ML-r²SCAN+rVV10 with HSE06 band edges gives Imma BaPbO3(110) on Fm-3m BaTe(100) a valence band step from BaTe to BaPbO3 of -1.09 eV.
ML-r²SCAN+rVV10 with HSE06 band edges predicts that the defect chalcopyrite zinc aluminum selenide (100)/cubic potassium oxide (111) heterointerface has a valence band step from K2O to ZnAl2Se4 of -2.08 eV.
ML-r²SCAN+rVV10 with HSE06 band edges predicts that I-42d AgGaS2(101) on I-42d CuInSe2(110) has a valence band step from CuInSe2 to AgGaS2 of -0.73 eV.
ML-r²SCAN+rVV10 with HSE06 band edges gives R-3m RbErO2(10-14) on Fd-3m La2Zr2O7(110) (remark: 4f levels left out) a valence band step from La2Zr2O7 to RbErO2 of 0.79 eV.
ML-r²SCAN+rVV10 with HSE06 band edges predicts that the cubic aluminum phosphide (111)B/cubic zirconia (110) heterointerface has a valence band step from ZrO2 to AlP of 2.62 eV.
ML-r²SCAN+rVV10 with HSE06 band edges gives P4/nmm NaMgAs(101) on P41212 TeO2(100) a valence band step from TeO2 to NaMgAs of 2.30 eV.
ML-r²SCAN+rVV10 with HSE06 band edges gives the ε-GaSe (0001)/rhombohedral MgB9N (10-11) heterointerface a valence band step from MgB9N to GaSe of -0.29 eV.
ML-r²SCAN+rVV10 with HSE06 band edges predicts that the rhombohedral Ge4As2Te7 (0001)/trigonal tin diselenide (0001) heterointerface has a valence band step from SnSe2 to Ge4As2Te7 of 1.20 eV.
ML-r²SCAN+rVV10 with HSE06 band edges gives the monoclinic aluminum niobate (001)/β-NaN3 (01-12) heterointerface a valence band step from NaN3 to AlNbO4 of -1.24 eV.
ML-r²SCAN+rVV10 with HSE06 band edges predicts that the tetragonal AlInAs2 (100) [zincblende (110)]/tin selenide (100) [Pnma] heterointerface has a valence band step from SnSe to AlInAs2 of -0.13 eV.
ML-r²SCAN+rVV10 with HSE06 band edges predicts that Ia-3 AgSbF6(110) on I4/mmm Ca2ZnN2(001) has a valence band step from Ca2ZnN2 to AgSbF6 of -2.75 eV.
ML-r²SCAN+rVV10 with HSE06 band edges gives I-42d CuAlS2(110) on I4/mmm Ba4Sb2O(001) a valence band step from Ba4Sb2O to CuAlS2 of -1.52 eV.
ML-r²SCAN+rVV10 with HSE06 band edges gives the cubic potassium chloride (100)/cubic indium phosphide (110) heterointerface a valence band step from InP to KCl of -2.92 eV.
ML-r²SCAN+rVV10 with HSE06 band edges gives the tetragonal barium orthostannate (001)/rhombohedral RbLaO2 (10-14) heterointerface a valence band step from RbLaO2 to Ba2SnO4 of -0.33 eV.
ML-r²SCAN+rVV10 with HSE06 band edges gives the rock-salt magnesium oxide (100)/cubic cobalt chromite (110) heterointerface a valence band step from CoCr2O4 to MgO of -0.68 eV.
ML-r²SCAN+rVV10 with HSE06 band edges gives the cubic strontium titanate (110)/6H silicon carbide (0001)B heterointerface a valence band step from SiC to SrTiO3 of -2.02 eV.
ML-r²SCAN+rVV10 with HSE06 band edges gives the monoclinic magnesium tungstate (010)/tetragonal copper cadmium tin sulfide (001) heterointerface a valence band step from Cu2CdSnS4 to MgWO4 of -2.66 eV.
ML-r²SCAN+rVV10 with HSE06 band edges gives the rhombohedral indium fluoride (0001)/MoSi2-type OsAl2 (101) heterointerface a valence band step from OsAl2 to InF3 of -6.02 eV.
ML-r²SCAN+rVV10 with HSE06 band edges predicts that P-4m2 AlInP2(112) [zincblende (110)] on P63mc ZnO(11-20) has a valence band step from ZnO to AlInP2 of 1.60 eV.
ML-r²SCAN+rVV10 with HSE06 band edges gives I4/mmm Ba2ZnN2(110) on Fd-3m Si(100), fit 2 a valence band step from Si to Ba2ZnN2 of -0.55 eV.
ML-r²SCAN+rVV10 with HSE06 band edges gives the monoclinic hexaindium heptasulfide (100)/trigonal CaMg2Bi2 (0001) heterointerface a valence band step from CaMg2Bi2 to In6S7 of -0.88 eV.
ML-r²SCAN+rVV10 with HSE06 band edges gives the kesterite Cu2ZnGeTe4 (001)/cubic silicon (100) heterointerface, coincidence cell 3 a valence band step from Si to Cu2ZnGeTe4 of 0.31 eV.
ML-r²SCAN+rVV10 with HSE06 band edges gives Fm-3m NaI(100) on P21/c Ba2TiO4(10-1) a valence band step from Ba2TiO4 to NaI of 0.87 eV.
ML-r²SCAN+rVV10 with HSE06 band edges gives the rhombohedral barium hexafluorostannate (11-20)/cubic carbon (111) heterointerface a valence band step from C to BaSnF6 of -3.76 eV.
ML-r²SCAN+rVV10 with HSE06 band edges gives P4/nmm PbBrF(001) on Fdd2 Ba3P4(110) a valence band step from Ba3P4 to PbBrF of -2.81 eV.
ML-r²SCAN+rVV10 with HSE06 band edges predicts that the B1 sodium iodide (100)/cubic beryllium selenide (110) heterointerface has a valence band step from BeSe to NaI of -0.26 eV.
ML-r²SCAN+rVV10 with HSE06 band edges gives the orthorhombic LaAsTe (101)/tetragonal Ba3In2O6 (001) heterointerface a valence band step from Ba3In2O6 to LaAsTe of 2.18 eV.
ML-r²SCAN+rVV10 with HSE06 band edges gives R-3m B6P(10-11) on P42/mnm SnO2(101) a valence band step from SnO2 to B6P of 1.77 eV.
ML-r²SCAN+rVV10 with HSE06 band edges gives Pnma GeSe(100) on Pbcn MgTe2O5(010) a valence band step from MgTe2O5 to GeSe of 1.60 eV.
ML-r²SCAN+rVV10 with HSE06 band edges gives P63/mmc BN(0001) on R-3m AgScO2(01-12) a valence band step from AgScO2 to BN of -0.65 eV.
ML-r²SCAN+rVV10 with HSE06 band edges gives the monoclinic zinc tungstate (010)/hexagonal InGaO3 (10-12) heterointerface a valence band step from InGaO3 to ZnWO4 of 0.10 eV.
ML-r²SCAN+rVV10 with HSE06 band edges gives Pm-3m KMnF3(100) on R-3m LiCoO2(0001) a valence band step from LiCoO2 to KMnF3 of -0.12 eV.